Estimates, from a fitted model

# ML-estimated static dielectric constant; ML-estimated Young modulus [GPa]; ML-estimated thermal conductivity [W/(m K)]; ML-estimated atomic volume [Å³ per atom]; ML-estimated Debye characteristic temperature [kelvin]
CaSnTiO5: 40 155 3.4 12.70 492
RbEuTa2O7: 32 160 2.5 14.52 350
LiFeC: 15 124 12 10.62 472
Zr0.82Sc0.18O1.9434: 25 230 2.6 11.57 578
SrSmAlZn3O7: 12 138 2.9 13.01 416
V4SnS8: 15 96 2.0 18.09 350
AgLi3SiO4: 7.5 98 2.2 10.62 488
Sr6TiZn5Ge6O25: 11 97 1.7 14.35 390
Mg2CoSi2O7: 7.1 143 3.3 11.32 625
Sm2SnS3O2: 19 100 1.7 18.87 298
iodine monofluoride: 5.7 18.9 1.2 25.2 138
LuTiNbO6: 24 191 2.3 11.67 464
Sr2Zr(CO4)2: 11 99 1.5 12.85 423
Nb0.5103Ti0.15Ta0.0567Zn0.283PbO3: 120 116 1.1 13.42 304
Tb2SiN2O2: 13 162 4.2 13.60 410
Sr3O2Se: 12 100 4.6 21.4 324
La2RuS6Zn (P21/c): 18 84 1.2 20.9 293
Rb3LuAl6O12: 8 109 2.4 14.86 438
Sc2NiO4 (Fd-3m): 12 181 6.8 11.29 557
Mg0.18Ni1.82SiO4: 7.4 218 5.8 9.72 661
cobalt(III) chloride (Pnma): 5.5 34.1 1.8 21.5 226
CaIBr: 6.6 20.9 1.4 36.8 148
La2Zn2GeO7: 16 128 2.1 13.71 400
Fe2Sb6P: 42 141 2.3 21.4 310